ML estimates for possibly hypothetical materials (not simulated directly):

Calculations on the GaN(101̄0)–HfSi interface with ML-r²SCAN with HSE06 band edges (remark: this method failed a lab check) yield an n-SBH of 0.7 eV.

Calculations on the InP(110)–Zr₂Si interface with ML-r²SCAN with HSE06 band edges (remark: this method failed a lab check) yield an n-SBH of 0.3 eV.

Calculations on the InAs(001)–Hf₃Ge₂ interface with ML-r²SCAN with HSE06 band edges (remark: this method failed a lab check) yield an n-SBH of -0.3 eV.

Calculations on Ta5B6 on GaN(10-10) with ML-r²SCAN with HSE06 band edges (remark: this method failed a lab check) yield an n-SBH of 0.9 eV.

Calculations on the O-terminated diamond(110)–Sr interface with ML-r²SCAN with HSE06 band edges (remark: this method failed a lab check) yield an n-SBH of 3.4 eV.

With ML-r²SCAN with HSE06 band edges, we obtain for the AlGaSb₂(110)–TiRe interface (remark: this method failed a lab check) an n-SBH of 0.4 eV.

Calculations on the AlGaN₂(0001̄)–YCo₅ interface with ML-r²SCAN with HSE06 band edges (remark: this method failed a lab check) yield an n-SBH of 2.0 eV.

With ML-r²SCAN with HSE06 band edges, we obtain for the CdSe(0001)–VNi₃ interface (remark: this method failed a lab check) an n-SBH of -0.4 eV.

Calculations on the AlSb(001)–Ni₄B₃ interface with ML-r²SCAN with HSE06 band edges (remark: this method failed a lab check) yield an n-SBH of 0.9 eV.

With ML-r²SCAN with HSE06 band edges, we obtain for the AlN(0001)–Cu₃Se₂ interface (remark: this method failed a lab check) an n-SBH of 2.1 eV.

With ML-r²SCAN with HSE06 band edges, we obtain for the AlGaN₂(0001̄)–YGa interface (remark: this method failed a lab check) an n-SBH of 1.8 eV.

With ML-r²SCAN with HSE06 band edges, we obtain for Ni2In on ZnO(10-10) (remark: this method failed a lab check) an n-SBH of 0.1 eV.

With ML-r²SCAN with HSE06 band edges, we obtain for the Si(110)–ErPt₂ interface (remark: this method failed a lab check; 4f levels left out) an n-SBH of 0.6 eV.

Calculations on the Ge(001)–PtGe₂ interface with ML-r²SCAN with HSE06 band edges (remark: this method failed a lab check) yield an n-SBH of 0.7 eV.

With ML-r²SCAN with HSE06 band edges, we obtain for the CdSe(0001)–TaSn₂ interface (remark: this method failed a lab check) an n-SBH of -0.2 eV.

With ML-r²SCAN with HSE06 band edges, we obtain for the ZnO(0001̄)–IrGe interface (remark: this method failed a lab check) an n-SBH of 0.0 eV.

Calculations on MoNi4 on Si(110) with ML-r²SCAN with HSE06 band edges (remark: this method failed a lab check) yield an n-SBH of 0.6 eV.

Calculations on the GaN(0001)–TaB interface with ML-r²SCAN with HSE06 band edges (remark: this method failed a lab check) yield an n-SBH of 0.9 eV.

With ML-r²SCAN with HSE06 band edges, we obtain for Nb3Au on diamond(001) (remark: this method failed a lab check) an n-SBH of 3.9 eV.

Calculations on the AlGaN₂(0001̄)–TiAl interface with ML-r²SCAN with HSE06 band edges (remark: this method failed a lab check) yield an n-SBH of 1.1 eV.

With ML-r²SCAN with HSE06 band edges, we obtain for the GaN(101̄0)–HfRh interface (remark: this method failed a lab check) an n-SBH of 0.7 eV.

With ML-r²SCAN with HSE06 band edges, we obtain for the GaAs(110)–PtBi interface (remark: this method failed a lab check) an n-SBH of 0.8 eV.

With ML-r²SCAN with HSE06 band edges, we obtain for the CdS(0001̄)–Zr₂Si interface (remark: this method failed a lab check) an n-SBH of 0.3 eV.

Calculations on Au3Zn on Ge(111) with ML-r²SCAN with HSE06 band edges (remark: this method failed a lab check) yield an n-SBH of 0.7 eV.